# Predictions of a model fitted to DFT for materials that may not exist

Within ML-r2SCAN with hybrid band edges, an a-GeZnO3/GaN stack (remark: a learned potential made the glass; this method failed a lab check) is found to have a CBO (GeZnO3 relative to GaN) of 0.49 eV.
Within ML-HSE06 with spin-orbit coupling where it matters, over all directions, Ag2ZnGeTe4 (I-4, #82) is found to have a CBM effective mass of 0.120 m₀.
A neutral vacant O site in Sc2W4O15 (P2_1/c, #14) (in the oxygen-rich limit) was studied in ML-DFT (r2SCAN), where its formation enthalpy equals 4.94 eV.
Within ML-DFT (r2SCAN), Ho(SeO3)Cl (Pnma, #62) (300 K) is found to have a lattice thermal conductivity κl in the absence of isotopic disorder of 2.16 W/(m·K).
Within ML-DFT (r2SCAN), Hf0.89Si0.06Al0.05O1.98 glass (remark: a learned potential made the glass) is found to have an ε(0) of 17.5.
a film of SnS2(0001) [P-3m1] on Cs2P3(111) [Fmmm] was studied in ML-r2SCAN+rVV10 with HSE06 band edges, where its valence-band edge of SnS2 above that of Cs2P3 equals -1.82 eV.
Cr(110) on LaOBr(001) (matlockite structure) was studied in ML-r2SCAN+rVV10 (remark: this method failed a lab check), where its work of separation W_sep equals 0.61 J/m^2.
an a-Al0.6Si0.4O0.38N0.88/4H-SiC stack was studied in ML-r2SCAN with hybrid band edges (remark: a learned potential made the glass; this method failed a lab check), where its CBO (Al0.6Si0.4O0.38N0.88 relative to 4H-SiC) equals 0.99 eV.
Within ML-r2SCAN with HSE06 band edges, interstitial Sr in Ra3SrO4 (Cmmm) (in the growth that favours it most) (remark: further charges may be stable) is found to have a defect formation enthalpy with the Fermi energy at midgap of 1.09 eV.
Within ML-RPBE, the (231) surface of BiSc4Se6 (Ibam) is found to have an E_ads(C) from RPBE of 3.65 eV.
Nb4MoRu (P4/mmm) was studied in ML-DFT (r2SCAN), where its plasma energy ħω_p equals 5.74 eV.
Within ML-DFT (r2SCAN), V3Hf on an a-Al2O3 substrate (remark: a learned potential made the glass; this method failed a lab check) is found to have an effective metal work function of 3.65 eV.
Within ML-DFT (r2SCAN), the La2Cu5B4O14(111) surface (P-1, #2) is found to have a surface formation energy of 0.72 J/m^2.
Within an ML model of the study of adsorption in HSE06+D4 (starting from r2SCAN's structures), the Cd2BeZn3P4(0001) surface (P-3m1, #164) is found to have a CO adsorption energy (HSE06+D4) of -0.52 eV.
the LiSrBiWO6(20-1) surface (P2_1/m, #11) was studied in ML-DFT (r2SCAN), where its VBM depth below vacuum equals 5.60 eV.
Within ML-DFT (r2SCAN), the Rb2AsBr5(116) surface (I4mm, #107) (from the bulk band edges) is found to have a VBM depth below vacuum of 6.21 eV.
K2Cd2Ge2O7 (P-31m) was studied in ML-hybrid DFT (HSE06), where its predicted energy band gap equals 3.71 eV.
Va_Ni migration in La8NiRh5 (I-4, #82) (path: the easiest) was studied in ML-r2SCAN on a learned potential's paths, where its migration barrier equals 1.19 eV.
The (211) surface of HfNb2 (P21/m) was studied in ML-r2SCAN+rVV10, where its workfunction equals 4.15 eV.
Y2CuAu (P2_1/m, #11) was studied in ML-DFT (r2SCAN), where its r2SCAN plasma frequency equals 3.34 eV.
Within ML-DFT (r2SCAN), the YNi2Al(11-23) surface (P6_3/mmc, #194) is found to have a workfunction of 3.66 eV.
the junction between AlGaP (Al content 50%) and InAlP (In content 25%) (substrate: GaAs(001)) was studied in ML-HSE06+SOC (remark: this method failed a lab check), where its valence-band edge of Al0.5Ga0.5P above that of In0.25Al0.75P equals 0.23 eV.
A neutral vacant N site in Nb4In2CN (P-3m1, #164) (in the nitrogen-rich limit) was studied in ML-DFT (r2SCAN), where its formation enthalpy equals 2.92 eV.
Within ML-r2SCAN+rVV10 with HSE06 band edges, a film of RbCaF3(110) [Pm-3m] on HfGeTe4(010) [Cmc2_1] is found to have a valence-band edge of RbCaF3 above that of HfGeTe4 of -5.14 eV.
BaAg2GeSe2S2 (C2, #5) was studied in ML-r2SCAN and r2SCAN+rVV10, where its low-frequency dielectric constant equals 12.0.
the HfOs/ZnO(10-10) interface was studied in ML-r2SCAN with HSE06 band edges (remark: this method failed a lab check), where its n-type Schottky barrier equals -0.23 eV.
a stack with a mixed oxide of indium (50%) and radium (50%) between amorphous SiO2 and amorphous HfO2 was studied in ML-DFT (r2SCAN) (remark: a learned potential made the glass; this method failed a lab check; the HfO2 is largely crystalline), where its Vt shift equals -0.832 V.
A neutral vacant N site in ZrTi2InN (P4/mmm, #123) (in the nitrogen-rich limit) was studied in ML-DFT (r2SCAN), where its formation enthalpy equals 4.22 eV.
Within ML-DFT (r2SCAN), the Fe4GeGa3(001) surface (P2_1/m, #11) is found to have a workfunction of 4.47 eV.
A neutral vacant S site in Bi4As2S9 (C2/c, #15) (in the sulfur-rich limit) was studied in ML-r2SCAN+rVV10, where its formation enthalpy equals 1.27 eV.
Tb6BeSe4 (C2/m, #12) was studied in ML-r2SCAN+rVV10 (remark: 4f levels left out), where its predicted energy band gap equals 0.00 eV.
Within ML-DFT (r2SCAN), ordered Zr0.5Ti0.5Co2 (F-43m, #216) is found to have a plasma energy ħω_p of 3.20 eV.